Estimates for ideal, clean interfaces

I4/mmm TiGa3(001) on P4/nmm BaHCl(001) by ML-r2SCAN+rVV10 (remark: this method failed a lab check: work of separation) => work of separation 0.5 J/m²
Th(111) [Fm-3m]/GaPO4(0001) [P3121] by ML-r2SCAN+rVV10 (remark: this method failed a lab check: work of separation) => work of separation 2.8 J/m²
Ti3B4(001) [Immm]/AlN(11-20) [P63mc] by ML-r2SCAN+rVV10 (remark: this method failed a lab check: work of separation) => work of separation 2 J/m²
Al(111) [Fm-3m]/AcH2(110) [Fm-3m] by ML-r2SCAN+rVV10 => work of separation 1.1 J/m²
Cu3Sn(100) [Pmmn]/Hf(10-11) [P63/mmc] by ML-r2SCAN+rVV10 => work of separation 3.4 J/m²
AgMg(110) on top of scheelite-structured LiYF4(101) by ML-r2SCAN+rVV10 (remark: this method failed a lab check: a work of adhesion's change between two substrates) => work of separation 0.5 J/m²
P63/mmc Nb2AlC(0001) on I-42d AgGaSe2(103) by ML-r2SCAN+rVV10 (remark: this method failed a lab check: work of separation) => work of separation 3.1 J/m²
P4/mmm TiAlN2(001) [rock salt (100)] on P21/m Ir4Si5(001) by ML-r2SCAN+rVV10 => work of separation 2.7 J/m²
ZrTe(10-10) [P-6m2]/Ir2P(110) [Fm-3m] by ML-r2SCAN+rVV10 => work of separation 1.4 J/m²
CuAu(101) on top of rhombohedral MoB2-structured MoB2(10−14) by ML-r2SCAN+rVV10 (remark: this method has passed no lab check, and failed one on pairs that react) => work of separation 2.8 J/m²
La(111) [Fm-3m]/LaB6(111) [Pm-3m] by ML-r2SCAN+rVV10 => work of separation 2.1 J/m²
Al(111) [Fm-3m]/Au(100) [Fm-3m] by ML-r2SCAN+rVV10 => work of separation 2.8 J/m²